compound	space group	system	method	remark	result
Na₈Co₂₁Ni₃Ge₃₂ (sodium cobalt nickel germanide)	R-3m	(10-14) slab	ML-r²SCAN	-	surface energy 0.94 J/m2
Ru	P6₃/mmc	dilute Hg dopant	ML-r²SCAN	-	heat of solution from its element 2.31 eV
amorphous silicon-antimony-tellurium (47 at.% Si, 3 at.% Sb and 50 at.% Te)	-	-	ML-r²SCAN+D3	a learned potential made the glass	predicted gap without tail states 1.30 eV
Ag₂SrGeTeS₃	P1	-	ML-r²SCANh	without LO-TO splitting	top optical phonon 381 cm-1
Pt₃TeO₈	P6₃mc	-	ML-r²SCAN	-	mean electron mass 1.46 m_e
Pd(111) on top of Al-terminated LiAlO₂(101) (γ-LiAlO2 structure)	-	-	ML-r²SCAN+rVV10	this method failed a lab check	work of separation 1.45 J/m²
1L antimonene supported on Zn(10-10)	-	-	ML-r²SCAN+rVV10	-	unrelaxed work of separation 0.43 J/m²
K2CO3	P21/m	(101) surface	ML-r²SCAN	-	surface energy 0.30 J/m2
monolayer WSSe (S side down) on Zn(10-10)	-	-	ML-r²SCAN+rVV10	-	unrelaxed work of separation 0.42 J/m²
Dy-Co-Sn compound DyCoSn	Pnma	-	ML-r²SCAN	-	phonon-limited resistivity at 300 K 113 μΩ cm
CdZnTe₂(110) covered by Ru₂Si	-	-	ML-r²SCAN	-	interface energy 1.29 J/m²
Co(0001) on top of HfSi₂(101) (C49 structure)	-	-	ML-r²SCAN+rVV10	this method failed a lab check	work of separation 3.70 J/m²
Y₃TiZn₆FeRh₂	P-4m2	-	ML-r²SCAN	-	plasma frequency 2.67 eV
SrGeTeO₆	P312	(2-1-14) slab, from the bulk band edges	ML-HSE	-	ionization energy 8.59 eV
In₀.₁₈₇₅Al₀.₇₅Ga₀.₀₆₂₅P/Al₀.₁₈₇₅In₀.₈₁₂₅As heterostructure on a (110) In₀.₈₇₅Al₀.₁₂₅P substrate	-	-	ML-HSE06 + spin-orbit coupling	this method failed a lab check	electron barrier from the first layer into the second -0.28 eV
ordered Cd₀.₇₅Hg₀.₂₅S	I-42m	-	ML-r²SCAN, quasi-harmonic to first order	-	mean linear thermal expansion at 300 K by r2SCAN 3.9 10⁻⁶/K